Estimates only: a machine-learned model predicted what each named method would give, and no value below is a calculation or measurement. Some random noise has been added.

Property: interstitial trapping energy; system: Si (Fd-3m) containing an extra vanadium atom between lattice sites attached to a vacant site bordered by one Te in substitutional positions (remark: all defects neutral); ML-predicted HSE06 value: about 3.2 eV.
The ML-predicted HSE06 functional places the defect-pair binding energy for a single Cl atom replacing Ge with the Nb-on-Ge substitution as its nearest neighbour in Ge (remark: all defects neutral) at 1.4 eV.
What does ML-predicted HSE06 give for the binding energy (cost of moving the two defects far apart, all species neutral) of substitutional B paired with an extra Ag atom between lattice sites at nearest-neighbour distance in Si (Fd-3m)? 1.4 eV.
For the defect-pair binding energy of a pair of adjacent defects in SiGe (F-43m) comprising Sr on the Ge sublattice and substitutional Bi on the Si site (remark: all defects neutral), ML-predicted HSE06 yields 2.0 eV.
Entry for the nearest-neighbour pair of substitutional H on the Ge site and Al substituting for Ge in SiGe (F-43m): ML-predicted HSE06 neutral binding energy (referenced to the two isolated neutral defects, positive if pairing is favoured) = 1.0 eV.
Density functional theory with ML-predicted HSE06 puts the binding energy of the added interstitial for an extra Li atom between lattice sites attached to a vacancy decorated with four Ge on adjacent substitutional sites in silicon (remark: all defects neutral) at 1.4 eV.
For a pair of adjacent defects in Ge (Fd-3m) comprising Na at an interstitial site and substitutional P, the neutral-state binding energy expected from ML-predicted HSE06 is 0.4 eV.
When a defect pair in SiGe, ordered as zinc blende (the real alloy is random) with substitutional S on the Ge site next to Ni at an interstitial site is treated with ML-predicted HSE06, the pairing energy (isolated neutral defects minus neutral pair, positive if bound) is 0.9 eV.
For the incremental binding energy (separate cluster and interstitial minus the combined complex, all neutral) for germanium containing the S interstitial attached to a complex of one vacancy and three Sb on adjoining lattice sites, the ML-predicted HSE06 value is 1.4 eV.
For an extra Sc atom between lattice sites directly beside In on a host lattice site in Si (Fd-3m), the binding energy (cost of moving the two defects far apart, all species neutral) at the ML-predicted HSE06 level of theory is about 1.86 eV.
Within ML-predicted HSE06, the cluster binding energy (isolated neutral vacancy and dopants minus the neutral cluster) for a vacancy decorated with three Ge and one S on adjacent substitutional sites in Si (Fd-3m) comes to about 4.0 eV.
Applied to a single Li interstitial added to the Te2V complex in Si, ML-predicted HSE06 gives the capture energy (drop in energy on adding one neutral interstitial to the neutral cluster) as 1.2 eV.
Next is the S_i defect trapped by a vacancy decorated with three In on adjacent substitutional sites in Ge (Fd-3m) (remark: all defects neutral), where ML-predicted HSE06 puts the incremental interstitial binding energy at about 4.0 eV.
Density functional theory with ML-predicted HSE06 puts the defect-defect binding energy for one Al atom in place of a host Si atom in the first coordination shell of Sb on the Si sublattice in SiGe (remark: all defects neutral) at 1.3 eV.
Q: What is the ML-predicted HSE06 total binding energy (energy released on assembling the neutral cluster from isolated neutral defects) for the dopant-decorated vacancy Bi2V in Ge? A: 3.5 eV.
Checked the ML-predicted HSE06 neutral-pair binding energy (positive when the pair is more stable than its separate neutral parts) for SiGe containing one Au atom in an interstitial position and the Cr_i defect as nearest neighbours and got 0.9 eV.
The pairing energy (isolated neutral defects minus neutral pair, positive if bound) that ML-predicted HSE06 assigns to Nb on a host lattice site in the first coordination shell of substitutional Sn in Si (Fd-3m) is about 0.7 eV.
